Machine-learning estimates for known or invented materials (not simulated directly)

compound  symmetry  functional  enthalpy of formation [eV per atom]
PdTiF5  C2/c  ML-DFT-r2SCAN  -2.77
RaRhAl₄  Pmma  ML-DFT-r2SCAN  -0.52